Estimates, from a fitted model

Likewise, Be₂SiI₈ possesses an ML-estimated heat of formation of -0.53 eV/at..

Short answer: ML-estimated volume per atom V₀ of Pb₂Sc₁.₀₂Nb₀.₉₈O₆ (space group #160) is 13.69 Å³.

The ML-estimated refractive index n associated with NaLu(GeSe3)2 is 2.41.

Subject: CoAs₂.₄P₀.₆ ML-estimated total thermal conductivity
Hi, the value is 10.7 W m⁻¹ K⁻¹.

The ML-estimated band-gap energy of CaW₀.₅Mo₀.₅O₄ is generally given as 4.86 electronvolts.

Summary
LaRb₃F₆
ML-estimated melting point: 1248 K

CeZn6 sample notes — ML-estimated Vickers hardness H_V should be 3.7 gigapascals.

Importantly, the ML-estimated bandgap of Na0.5GeMg0.21Pb1.54S4 is 1.57 electron volts.